{"formula": "CaMn₈N₁₆", "sg": "P3̄m1", "xc": "ML-r2SCAN+rVV10", "elastic constant (C13) [GPa]": 47}
{"formula": "La₃Y₂₀Sc₂Sb₂₅", "sg": "P1̄", "xc": "ML-r2SCAN+rVV10", "elastic constant (C13) [GPa]": 43}
{"formula": "SrCu₃Mg₈", "sg": "P3m1", "xc": "ML-DFT (r2SCAN)", "elastic constant (C13) [GPa]": 25}
{"formula": "La₂Ir₄ZnGe₃", "sg": "P4̄m2", "xc": "ML-DFT (r2SCAN)", "elastic constant (C13) [GPa]": 134}